Ni2WO6 (Imm2) by ML-r2SCAN+U+rVV10 and HSE06 -> electronic permittivity 5.14
Re₃Zr gate electrode on HfO₂, interfacial oxygen 2 nm⁻² by ML-DFT (r2SCAN) (remark: a learned potential made the glass; this method failed a lab check) -> effective work function 3.93 eV
Ba₅Sb₅S₃O₂ (P4/nmm) by ML-r2SCAN+rVV10 -> predicted band gap 0.00 eV
TiSi₂N₄(01-18) surface (R-3m) by ML-DFT (r2SCAN) -> ionization energy 5.66 eV
Ba6IrZr2 (P21/c) by ML-DFT (r2SCAN) -> predicted band gap 0.00 eV
NbNi3 on 6H-SiC(0001) by ML-r2SCAN with HSE06 band edges (remark: this method failed a lab check) -> electron barrier 1.28 eV
Sc₃Al₄(110) surface (Immm) by ML-DFT-PBEsol -> work function 3.92 eV
amorphous Mo72B26Cr2 by ML-DFT (r2SCAN) (remark: a learned potential made the glass) -> formation energy 0.06 eV/atom